triclinic Zn12As4Se7S (No. 1) by ML-r2SCAN+rVV10 → predicted E_gap 1.1 eV
P63/mmc MoSe2(0001) on Imm2 SrSi6N8(100) by ML-r2SCAN+rVV10 with HSE06 band edges → valence band step from SrSi6N8 to MoSe2 1.8 eV
Al0.3125Ga0.6875As0.375Sb0.625/GaSb heterojunction grown on InAs(001) by ML-HSE06 with spin–orbit coupling (remark: this method failed a lab check) → conduction band step from Al0.3125Ga0.6875As0.375Sb0.625 to GaSb 0.1 eV
monoclinic MgCoSi2O6 (No. 15) by ML-r2SCAN+U → m_h* 16 mₑ